Machine-learning estimates, not calculations

- monoclinic HfO2, In_Hf substitution beside a Fe atom occupying a Hf site: ML-predicted HSE06 binding energy of the pair in charge state 0 0.39 eV
- 3C-SiC, Cl_C-Mn_C pair: estimated HSE06 (remark: shallow levels aren't counted) transition level above valence band (+1/0) 2.14 eV